Approximate values: calculated results with some random noise added.

In the approximate hybrid DFT (HSE06) description of P on the Si site paired with N on the O site in zircon-type HfSiO₄ (remark: N_O–P_Si(+5) may not be converged), the metastable E(+5/+4) - E_VBM is about 1.14 eV.
Here the minimum energy found with respect to the nearest pair for charge +2 and defect–defect distance 4.01 Å for a Bi substitutional paired with a Bi substitutional in Ge is given by approximate DFT (r2SCAN) as about -0.25 eV.
Going by approximate r2SCAN (VASP, unrelaxed, k points: 4), the energy of segregation from the bulk for As for Ge in plane 2 (site 2, with 4 Ge as neighbours) at a contact of amorphous Ti0.50Ge0.50 on Ge, sample 1 should be -0.73 eV.
The approximate hybrid DFT (HSE06) value of the E(+4/+3) - E_VBM for Si on the Y site paired with N on the O site in cubic Y₂O₃ is about 1.8 eV.
The approximate PBE0 functional places the E(+1/-1) - E_VBM for a vacancy on the O sublattice paired with Sn on the Ga site in β-Ga₂O₃ (C2/m) (remark: at or just beyond a band edge in HSE06) at about 5.1 eV.
Next is MoSeTe/HfS₂ bilayer (remark: unreliable, as it has next to no gap), where approximate r2SCAN+rVV10 with HSE06 band edges puts the conduction band offset (MoSeTe relative to HfS₂) at about 1.30 eV.
Q: What is the approximate DFT (r2SCAN) three-dimensional migration energy for Pd migration by the vacancy mechanism in Mo (Im-3m, bcc, on Mo's site, paired with a vacancy of Mo)? A: 1.6 eV.
With approximate hybrid DFT (HSE06), the E_CBM - E(0/-1) for a vacancy on the Cu sublattice in cuprite Cu₂O (remark: the host may rearrange around v_Cu(0)) is 1.26 eV.
Our approximate DFT (r2SCAN) estimate of the E(solute at interface) − E(solute in bulk InP) for scandium substituted for gallium or indium at the interface between In₀.₅Ga₀.₅As and the InP(001) substrate (0.72 x 10^14 cm^-2) is about 0.01 eV.
The value we adopt for the approximate r2SCAN (VASP, relaxed) energy of segregation from the bulk of substitutional As on Si site 1 (2 Ge and 2 Si neighbors) in layer 3 of the a-Ti₀.₅₀(Si,Ge)0.50/Si₀.₅Ge₀.₅ interface (sample 9) is -0.04 eV.
The E_CBM - E(+1/-1) for H at an interstitial site paired with a Si antisite on the C site in 4H-SiC, according to approximate hybrid DFT (HSE06), is about 1.41 eV.
